# Output of a DFT surrogate (not simulated directly)

| Compound | Functional | Remark | Conduction band step from the first layer to the second layer [eV] |
|---|---|---|---|
| β-Al1.25In0.25Ga0.5O3–β-Ga1.5Al0.5O3 heterointerface on β-AlIn0.5Ga0.5O3(010) | an ML model of a dielectric-dependent hybrid + spin-orbit coupling | this method failed a lab check | -0.28 |